At the ML-r2SCAN level, Cr3 Ga2 Mn3 (R3m) shows a stiffness matrix element C11 of 182 GPa. According to ML-r2SCAN, Ag3Sn6As (P2/m) has a stiffness matrix element C11 of 81 GPa. According to ML-r2SCAN, Cu5In3 (I4/mcm) has a stiffness matrix element C11 of 159 GPa. At the ML-r2SCAN level, Ca2 Ir3 Pt1 Si4 (P-4m2) shows a stiffness matrix element C11 of 209 GPa. At the ML-r2SCAN+rVV10 level, S35 Se6 Te4 U5 (P-1) shows a stiffness matrix element C11 of 35 GPa. According to ML-r2SCAN, Cu1 Li6 N3 Ni2 (P-3m1) has a stiffness matrix element C11 of 191 GPa. According to ML-r2SCAN, Ca1 Ru4 Sb12 (Im-3) has a stiffness matrix element C11 of 195 GPa. According to ML-r2SCAN, Pd3Pt (Cmmm) has a stiffness matrix element C11 of 278 GPa. According to ML-r2SCAN, Ga26 Mn7 Ni14 Os1 Sc20 (Cm) has a stiffness matrix element C11 of 176 GPa. According to ML-r2SCAN, C2 Ga1 In3 Na3 O11 (C2/c) has a stiffness matrix element C11 of 160 GPa. According to ML-r2SCAN, Pt5 S4 (P21/c) has a stiffness matrix element C11 of 248 GPa. At the ML-r2SCAN level, La3 P1 Se2 (C2/m) shows a stiffness matrix element C11 of 129 GPa. According to ML-r2SCAN, Cu3 Hf1 Zn1 (I4mm) has a stiffness matrix element C11 of 169 GPa. According to ML-r2SCAN+rVV10, Cu2 Li2 Np1 S4 (C2/m) has a stiffness matrix element C11 of 102 GPa. According to ML-r2SCAN+U, Cr1 O6 Sr2 V1 (C2/m) has a stiffness matrix element C11 of 316 GPa. At the ML-r2SCAN level, N5 Nb1 Ra5 (Cm) shows a stiffness matrix element C11 of 80 GPa. At the ML-r2SCAN level, Ca7 Cu3 Ga6 Zn1 (C2/m) shows a stiffness matrix element C11 of 74 GPa. At the ML-r2SCAN level, Gd5Sc3Al6Ga12 (P-3m1) shows a stiffness matrix element C11 of 159 GPa. According to ML-r2SCAN, Ca3 Pt8 Sr1 (R3m) has a stiffness matrix element C11 of 229 GPa. At the ML-r2SCAN level, Mg3 Mn2 Zn4 (P-62m) shows a stiffness matrix element C11 of 121 GPa. According to ML-r2SCAN, Ag2 Au5 Ba5 (C2/m) has a stiffness matrix element C11 of 53 GPa. According to ML-r2SCAN, Co1 Nb4 Ta5 (P4/mmm) has a stiffness matrix element C11 of 263 GPa. According to ML-r2SCAN, VNb4Pt5 (P4/mmm) has a stiffness matrix element C11 of 464 GPa. According to ML-r2SCAN+rVV10, C16Li6Cl10N2 (Cmm2) has a stiffness matrix element C11 of 45 GPa. According to ML-r2SCAN, CaHg2Ge6O15 (Pbam) has a stiffness matrix element C11 of 244 GPa. At the ML-r2SCAN level, C1 Cr3 Ta3 (Fd-3m) shows a stiffness matrix element C11 of 482 GPa. At the ML-r2SCAN level, Bi2 Ni1 O8 Te1 (Cmmm) shows a stiffness matrix element C11 of 322 GPa. According to ML-r2SCAN, Pd5 V1 (Cmmm) has a stiffness matrix element C11 of 237 GPa. At the ML-r2SCAN level, Bi6 Ca1 O15 S1 Ti1 (P2/c) shows a stiffness matrix element C11 of 108 GPa. At the ML-r2SCAN level, InIrPdZn (Pmmm) shows a stiffness matrix element C11 of 236 GPa. According to ML-r2SCAN+U, Ni2CoTeO6 (R3) has a stiffness matrix element C11 of 299 GPa. According to ML-r2SCAN+rVV10, CsThP2S7 (P21/c) has a stiffness matrix element C11 of 40 GPa.